Surrogate-model predictions

Q: What does ML-r²SCAN+rVV10 give for Pm-3m HfRu(110) on Fm-3m Pt(110)?
A: The work per unit area to separate the interface into two free surfaces is 5.16 J/m².

Q: What does ML-r²SCAN+rVV10 give for Zr5Ge3 (0001) deposited on PbI2 (0001) (remark: this method failed a lab check: work of separation)?
A: The work per unit area to separate the interface into two free surfaces is 1.55 J/m².

Q: What does ML-r²SCAN+rVV10 give for LaPt2 (100) deposited on CaCN2 (01-12) (remark: this method failed a lab check: work of separation)?
A: The work per unit area to separate the interface into two free surfaces is 1.14 J/m².

Task: estimate the ML-r²SCAN+rVV10 result for R-3m NaLuS2(0001) on R-3m Bi2GeTe4(0001).
Answer: work per unit area to separate the interface into two free surfaces 0.37 J/m²